Estimated by a model fitted to DFT

{"compound": "o-hafnium dioxide", "space_group": "Pca2₁", "system": "pair made of Te substituting for O and interstitial Li", "method": "ML-HSE06", "remark": "shallow levels aren't counted", "transition level below conduction band (-1/-3) [eV]": 0.36}
{"compound": "beta-gallia", "space_group": "C2/m", "system": "pair made of a vacant Ga site and a vacant Ga site", "method": "ML-HSE06", "remark": "shallow levels aren't counted", "transition level above valence band (-3/-4) [eV]": 2.5}
{"compound": "4H-carborundum", "system": "pair made of Ga substituting for Si and Pd substituting for C", "method": "ML-predicted HSE06", "binding energy (positive if they attract) (Ga_Si(0) + Pd_C(+3) → Ga_Si–Pd_C(+3)) [eV]": 1.95}